ML-r2SCAN meta-GGA predicts that melt-quenched amorphous Se-Al (8 at.% Al, balance Se) (remark: a learned potential made the glass) has a total dielectric constant (electronic + ionic) of 8. ML-r2SCAN+U+rVV10 predicts that LiInUCl6 [P2_1/c] has an estimated Eg of 1.4 eV. ML-r2SCAN meta-GGA gives a Tm4GaS2(010) slab [Cmcm] a workfunction of 3.2 eV. an ML model of a dielectric-dependent hybrid + SOC predicts that the interface of LaAlxSc1−xO3 (x = 0.75) with PbTiO3 on LaAl0.75Sc0.25O3(001) (remark: this method failed a lab check) has an electron barrier from the first layer into the second layer of -2.4 eV. ML-r2SCAN meta-GGA gives ZrO2 with a crystalline Hf3Ti metal gate, with 7 O/nm² at the interface (remark: a learned potential made the glass; this method failed a lab check) an effective work function (EWF) of 3.5 eV. ML-r2SCAN meta-GGA predicts that NbPt2Zn [Pmmn] has a plasma frequency ωp of 4.3 eV. ML-r2SCAN meta-GGA gives Ca4CoCuIr4 [P4/mmm] a formation enthalpy of -0.2 eV/atom. ML-r2SCAN+rVV10 predicts that Nb2CaO6 [C2/m] has a B0 of 108 GPa.